Surrogate-model predictions

Crystal	Method	Remark	Result
LaRh2 (110) (Fd-3m)/PtCoO2 (0001) (R-3m) stack	surrogate r2SCAN+rVV10	-	separation work 4.83 J/m²
Ti (0001) (P6_3/mmc)/NbAs (101) (I4_1md) stack	surrogate r2SCAN+rVV10	-	separation work 4.06 J/m²
Ti3AlN (110) (Pm-3m)/LaLuO3 (001) (Pnma) stack	surrogate r2SCAN+rVV10	this method failed a lab check: work of separation	separation work 2.54 J/m²
PtSi (101) (Pnma)/BaS3 (100) (P-42_1m) stack	surrogate r2SCAN+rVV10	this method failed a lab check: work of separation	separation work 1.04 J/m²
LaZn5 (10-10) (P6/mmm)/BaPd (010) (Cmcm) stack	surrogate r2SCAN+rVV10	-	separation work 1.54 J/m²
YIr2 (111) (Fd-3m)/Ti2GaN (0001) (P6_3/mmc) stack	surrogate r2SCAN+rVV10	-	separation work 4.35 J/m²
Sr (001)/MoSi-ended Mo3Si (001) interface	surrogate r2SCAN+rVV10	this method has passed no lab check, and failed one on pairs that react	ideal work of separation (W_sep) 1.92 J/m²
Nb2B3 (010) (Cmcm)/V (100) (Im-3m) stack	surrogate r2SCAN+rVV10	-	separation work 4.35 J/m²
Cu3Au(111) on N-ended Ta2N(−12−11) (ε-Fe2N structure)	surrogate r2SCAN+rVV10	this method has passed no lab check, and failed one on pairs that react	ideal work of separation (W_sep) 2.72 J/m²
Th (110) (Fm-3m)/ZnO (10-10) (P6_3mc) stack	surrogate r2SCAN+rVV10	this method failed a lab check: work of separation	separation work 2.23 J/m²
Pm-3m Ti3AlC(111) on P-6m2 WC(10-11)	surrogate r2SCAN+rVV10	-	separation work 4.79 J/m²
Fm-3m Al(111) on P6/mmm SrPd5(0001)	surrogate r2SCAN+rVV10	-	separation work 4.3 J/m²
NaHF2 (11-20) (R-3m)/HfSe3 (001) (P2_1/m) stack	surrogate r2SCAN+rVV10	-	separation work 0.22 J/m²
Zn (10-10) (P6_3/mmc)/RbNdS2 (0001) (R-3m) stack	surrogate r2SCAN+rVV10	this method failed a lab check: work of separation	separation work 0.3 J/m²
P42/mnm CoGa3(111) on F-43m CdSe(111)A	surrogate r2SCAN+rVV10	this method failed a lab check: work of separation	separation work 1.17 J/m²
PdSb2 (110) (Pa-3)/Al (110) (Fm-3m) stack	surrogate r2SCAN+rVV10	-	separation work 1.88 J/m²